ML-r2SCAN+rVV10 predicts that non-crystalline 42.2SnO2-20.5In2O3-37.3ZnO (mol%) (remark: a learned potential made the glass) has a mass per unit volume of 6.50 g/cm^3.
ML-r2SCAN+rVV10 gives non-crystalline 74.7SiO2-12Na2O-8.4Al2O3-4.8TiO2 (mol%) (remark: a learned potential made the glass) a mass per unit volume of 2.38 g/cm^3.
ML-r2SCAN+rVV10 gives amorphous Si54Fe39Ti7 oxide (remark: a learned potential made the glass) a mass per unit volume of 3.07 g/cm^3.
ML-r2SCAN+rVV10 predicts that non-crystalline 80.2Al2O3-12.6TiO2-7.2SiO2 (mol%) (remark: a learned potential made the glass) has a mass per unit volume of 3.21 g/cm^3.
ML-r2SCAN gives a-Fe66B28W6 (remark: a learned potential made the glass) a mass per unit volume of 8.29 g/cm^3.
ML-r2SCAN+rVV10 gives non-crystalline 52Ga2O3-48In2O3 (mol%) (remark: a learned potential made the glass) a mass per unit volume of 6.10 g/cm^3.
ML-r2SCAN+rVV10 predicts that non-crystalline 40.7ZnO-19.8In2O3-24SnO2-15.6GeO2 (mol%) (remark: a learned potential made the glass) has a mass per unit volume of 6.16 g/cm^3.
ML-r2SCAN+rVV10 predicts that non-crystalline 63.5SiO2-17.6K2O-18.8CaO (mol%) (remark: a learned potential made the glass) has a mass per unit volume of 2.46 g/cm^3.
ML-r2SCAN+rVV10 predicts that non-crystalline 47.5Al2O3-16.4Y2O3-19.7ZrO2-16.4BaO (mol%) (remark: a learned potential made the glass) has a mass per unit volume of 4.15 g/cm^3.
ML-r2SCAN+rVV10 gives non-crystalline Ge53Si12Te9S26 (remark: a learned potential made the glass) a mass per unit volume of 4.12 g/cm^3.
ML-r2SCAN+rVV10 predicts that non-crystalline 31.6Al2O3-48.7HfO2-19.7WO3 (mol%) (remark: a learned potential made the glass) has a mass per unit volume of 6.35 g/cm^3.
ML-r2SCAN+rVV10 predicts that non-crystalline 40.6MgO-20.3Nb2O5-19.6Al2O3-19.6HfO2 (mol%) (remark: a learned potential made the glass) has a mass per unit volume of 4.85 g/cm^3.
ML-r2SCAN+rVV10 predicts that non-crystalline Ti12Te40S48 (remark: a learned potential made the glass) has a mass per unit volume of 4.13 g/cm^3.
ML-r2SCAN+rVV10 gives non-crystalline Si0.67Zr0.33O1.063N0.624 (remark: a learned potential made the glass) a mass per unit volume of 3.65 g/cm^3.
ML-r2SCAN+rVV10 predicts that non-crystalline Te22Ge25Se53 (remark: a learned potential made the glass) has a mass per unit volume of 4.54 g/cm^3.
ML-r2SCAN+rVV10 gives non-crystalline 68TiO2-32HfO2 (mol%) (remark: a learned potential made the glass) a mass per unit volume of 5.83 g/cm^3.
ML-r2SCAN+rVV10 gives amorphous In82Zn10W8 oxide (remark: a learned potential made the glass) a mass per unit volume of 6.88 g/cm^3.
ML-r2SCAN+rVV10 predicts that non-crystalline 42.9P2O5-57.1ZnO (mol%) (remark: a learned potential made the glass) has a mass per unit volume of 3.29 g/cm^3.
ML-r2SCAN+rVV10 predicts that non-crystalline 83.5Ta2O5-16.5SnO2 (mol%) (remark: a learned potential made the glass) has a mass per unit volume of 7.44 g/cm^3.
ML-r2SCAN+rVV10 gives non-crystalline 94.2TeO2-5.8Ta2O5 (mol%) (remark: a learned potential made the glass) a mass per unit volume of 5.83 g/cm^3.
ML-r2SCAN+rVV10 predicts that non-crystalline 42.3B2O3-46.2MgO-8.5Ga2O3-3.1P2O5 (mol%) (remark: a learned potential made the glass) has a mass per unit volume of 2.70 g/cm^3.
ML-r2SCAN+rVV10 gives non-crystalline Li46S32Te22 (remark: a learned potential made the glass) a mass per unit volume of 3.81 g/cm^3.
ML-r2SCAN+rVV10 gives non-crystalline 96.4HfO2-3.6B2O3 (mol%) (remark: a learned potential made the glass) a mass per unit volume of 9.16 g/cm^3.
ML-r2SCAN+rVV10 predicts that non-crystalline 51.6Y2O3-36.1TeO2-12.3Nb2O5 (mol%) (remark: a learned potential made the glass) has a mass per unit volume of 5.30 g/cm^3.
ML-r2SCAN gives a-Co58B12Nb30 (remark: a learned potential made the glass) a mass per unit volume of 8.59 g/cm^3.
ML-r2SCAN gives a-Cu85La15 (remark: a learned potential made the glass) a mass per unit volume of 8.00 g/cm^3.
ML-r2SCAN+rVV10 gives amorphous Sb11In9Se80 (remark: a learned potential made the glass) a mass per unit volume of 4.82 g/cm^3.
ML-r2SCAN+rVV10 predicts that non-crystalline 67.8GeO2-11.1Al2O3-21.1ZnO (mol%) (remark: a learned potential made the glass) has a mass per unit volume of 4.20 g/cm^3.
ML-r2SCAN+rVV10 predicts that amorphous Si20Te63Sb17 (remark: a learned potential made the glass) has a mass per unit volume of 4.98 g/cm^3.
ML-r2SCAN+rVV10 predicts that amorphous Zn76Zr12Al7B5 oxide (remark: a learned potential made the glass) has a mass per unit volume of 5.19 g/cm^3.
ML-r2SCAN predicts that a-Fe86Ti10Ta4 (remark: a learned potential made the glass) has a mass per unit volume of 7.88 g/cm^3.
ML-r2SCAN+rVV10 gives amorphous La56Al44 oxynitride with 13% N (remark: a learned potential made the glass) a mass per unit volume of 5.18 g/cm^3.